Estimated by a model fitted to DFT

crystal & method & remark & work of separation [J/m²] \\
\hline
I41md NbP(001) on P42/mnm MoO2(100) & surrogate r2SCAN+rVV10 & - & 3.01 \\
film of WSi$_{2}$(001) on TbMg(110) & surrogate r2SCAN+rVV10 & - & 3.08 \\
film of Hf$_{2}$Ge(101) on Rb$_{2}$PtC$_{2}$(10-10) & surrogate r2SCAN+rVV10 & this method failed a lab check: work of separation & 0.38 \\
film of hexagonal Co(10-10) on SrHg(110) & surrogate r2SCAN+rVV10 & - & 2.46 \\
film of CoGa$_{3}$(111) on KYS$_{2}$(10-14) & surrogate r2SCAN+rVV10 & this method failed a lab check: work of separation & 0.75 \\
film of Ti$_{2}$GaC(0001) on ZrB$_{12}$(110) & surrogate r2SCAN+rVV10 & - & 5.61 \\
Ba(110)/Ta-ended TaN(0001) (tungsten carbide structure) & surrogate r2SCAN+rVV10 & this method has passed no lab check, and failed one on pairs that react & 2.17 \\
film of K$_{2}$Te(110) on TlBr(100) & surrogate r2SCAN+rVV10 & - & 0.3 \\
film of NiGe(101) on Sm$_{2}$O$_{2}$S(0001) & surrogate r2SCAN+rVV10 & this method failed a lab check: work of separation & 1.19 \\
Pm-3m Sc3InN(111) on P63mc CdBr2(0001) & surrogate r2SCAN+rVV10 & this method failed a lab check: work of separation & 1.58 \\
film of PdHg(110) on InTe(111) & surrogate r2SCAN+rVV10 & - & 1.47 \\
CoAl(110)/AlF$_{3}$(01−12) (rhombohedral trifluoride structure) & surrogate r2SCAN+rVV10 & this method failed a lab check: a work of adhesion's change between two substrates & 0.45 \\